To the reader: each result here is what a machine-learned model estimates the named functional would give, not a calculation or measurement. Some random noise has been added.

In the case of a vacancy whose nearest neighbours include two Al and one P in silicon, the total binding energy (neutral cluster relative to all its separate neutral parts, positive if bound) from ML-HSE06 is about 4.16 eV.
According to ML-HSE06, the neutral-interstitial binding energy for a complex of one vacancy and four As on adjoining lattice sites in silicon after capturing chlorine at an interstitial site equals about 1.08 eV.
At the ML-HSE06 level, the pairing energy (positive if bound) for neutral pair from neutral constituents for Pt on Si's site next to interstitial Hf in zinc-blende SiGe (F-43m, an ordered alloy) is 1.8 eV.
Going by ML-HSE06, the binding energy E_b (energy cost of separating the pair) for neutral defects for substitutional barium complexed with substitutional bromine in Si-I should be about 3.2 eV.
[ML-HSE06] The incremental binding energy (separate cluster and interstitial minus the combined complex, all neutral) for interstitial cobalt added to the Al4V cluster in germanium is about 2.1 eV.
In this work, the binding energy (energy released on pairing) for neutral pair from neutral constituents for S_Si–Ptᵢ in zinc-blende Si₀.₅Ge₀.₅ (F-43m, no. 216, alloy with ordered site occupancy) at the ML-HSE06 level is 1.6 eV.
When the N_i defect added to the Sn3V cluster in Ge is treated with ML-HSE06, the trapping energy (energy released when the neutral cluster binds one more neutral interstitial) is about 3.3 eV.
For the F_i defect trapped by a monovacancy with two Ge substituted in its first shell in diamond cubic silicon (Fd$\bar{3}$m, cubic), the ML-HSE06 sequential binding energy (energy with which the preformed neutral cluster holds one further neutral interstitial) is about 2.4 eV.
ML-HSE06 predicts the trapping energy (energy released when the neutral cluster binds one more neutral interstitial) for an extra hydrogen atom between lattice sites attached to the SV complex in diamond-cubic Ge to be 1.9 eV.
With the ML-HSE06 functional, the interstitial trapping energy (energy before capture minus energy after, neutral charge states throughout) for the vacancy-centred TeV cluster in Ge after capturing interstitial manganese works out to about 3.22 eV.
ML-HSE06 predicts the total cluster binding energy for a monovacancy with one S and one B substituted in its first shell in Si-I (remark: all defects neutral) to be 3.7 eV.
The table lists the ML-HSE06 complex binding energy (positive = bound) for neutral pair from neutral constituents for the (H$_{Si}$ + Co$_{Si}$) complex in Si as 1.40 eV.
The ML-HSE06 functional places the overall cluster binding energy (all species neutral, positive when more stable than the fully separated parts) for the dopant-decorated vacancy Si2Be2V in diamond-cubic Ge at about 1.2 eV.
For a Nb substitutional neighboring a Ti substitutional (Nb_{Ge}–Ti_{Ge}) in α-germanium, we find the ML-HSE06 complex binding energy (neutral defects, positive if bound) to be 0.38 eV.
This section concerns a B_Si-Nb_i pair in zincblende SiGe (F-43m, chemically ordered alloy), whose binding energy (positive if they attract) (between neutral defects) in ML-HSE06 is 1.2 eV.
